formula & symmetry & theory & result \\
\hline
S$_4$Te$_2$W$_3$ & No. 15 & ML-r2SCAN and r2SCAN+rVV10 & optical dielectric constant 12.0 \\
Tl$_2$(N$_2$H$_6$)F$_8$·2H$_2$O & No. 2 & ML-r2SCAN & ε$_{elec}$ from r2SCAN 2.56 \\
CoH$_2$O$_6$P$_2$Rb & No. 186 & ML-r2SCAN+U and HSE06 & optical dielectric constant 2.59 \\
Ca$_4$FeO$_7$ & No. 4 & ML-r2SCAN and HSE06 & optical dielectric constant 4.34 \\
CrF$_6$Mg & No. 149 & ML-HSE06 & optical dielectric constant 2.40 \\
AgAuF4 & C2/c & ML-HSE06 & optical dielectric constant 3.01 \\
Ce$_2$F$_4$S & No. 166 & ML-r2SCAN+U and HSE06 & optical dielectric constant 3.63 \\
Fe$_6$K$_3$Mo$_8$O$_{48}$P$_9$ & No. 60 & ML-r2SCAN+U and HSE06 & optical dielectric constant 3.35 \\
Ca$_2$O$_4$W & No. 61 & ML-r2SCAN+U and HSE06 & optical dielectric constant 4.57 \\
AgAs$_2$BeLa & No. 10 & ML-r2SCAN & ε$_{elec}$ from r2SCAN 14.3 \\
SrGa2Te4 & I4/m & ML-HSEsol & optical dielectric constant 7.99 \\
C$_{10}$H$_{20}$O$_3$S$_2$ & No. 2 & ML-r2SCAN & ε$_{elec}$ from r2SCAN 2.47 \\